{"formula": "K2Na2ZrS4", "sg": "P2_1", "xc": "ML-r2SCAN+rVV10", "valence-band hole effective mass [m₀]": 3.21}
{"formula": "Li2Mn2F7", "sg": "P-1", "xc": "ML-r2SCAN+U", "valence-band hole effective mass [m₀]": 10.4}
{"formula": "HfTi2SnGe2Se12", "sg": "Cmc21", "xc": "ML-r2SCAN+rVV10", "valence-band hole effective mass [m₀]": 0.78}
{"formula": "CaTiCl6", "sg": "C2/m", "xc": "ML-r2SCAN+rVV10", "valence-band hole effective mass [m₀]": 2.19}
{"formula": "LiMg2InS4", "sg": "I-42m", "xc": "ML-r2SCAN+rVV10", "valence-band hole effective mass [m₀]": 1.63}
{"formula": "MgZn2Cd3Te4S2", "sg": "P-1", "xc": "ML-HSE06 with spin-orbit coupling where it matters, averaged at 300 K, over all directions", "direction-averaged hole mass from HSE06 [m₀]": 0.54}
{"formula": "PrCr3FeCo2O15", "sg": "P21212", "xc": "ML-r2SCAN+U", "valence-band hole effective mass [m₀]": 14.4}
{"formula": "Bi(OH)2F", "sg": "Pmmn", "xc": "ML-r²SCAN", "valence-band hole effective mass [m₀]": 1.36}
{"formula": "Cd3B6SeS11", "sg": "P3m1", "xc": "ML-r²SCAN", "valence-band hole effective mass [m₀]": 1.60}
{"formula": "BaBiO2F", "sg": "Cmcm", "xc": "ML-r²SCAN", "valence-band hole effective mass [m₀]": 2.96}
{"formula": "LiBiSe2", "sg": "R-3m", "xc": "ML-r2SCAN+rVV10", "valence-band hole effective mass [m₀]": 0.62}
{"formula": "KBi(SO4)Cl2", "sg": "P2_12_12_1", "xc": "ML-r²SCAN", "valence-band hole effective mass [m₀]": 5.7}
{"formula": "Cs2NaGaF6", "sg": "Fm-3m", "xc": "ML-r²SCAN", "valence-band hole effective mass [m₀]": 10.7}
{"formula": "PuSBr", "sg": "Pmmn", "xc": "ML-r2SCAN+rVV10", "valence-band hole effective mass [m₀]": 6.0}
{"formula": "ScAl3Zn2F16", "sg": "C2/m", "xc": "ML-r²SCAN", "valence-band hole effective mass [m₀]": 6.2}
{"formula": "Zn2I5Cl", "sg": "Pmma", "xc": "ML-r²SCAN", "valence-band hole effective mass [m₀]": 1.30}